Estimated by a model fitted to DFT

Formula; Space group; System; Method; Migration barrier [eV]
monoclinic hafnium dioxide; P2₁/c; migration of the sulfur interstitial, neutral; estimated r2SCAN meta-GGA; 1.87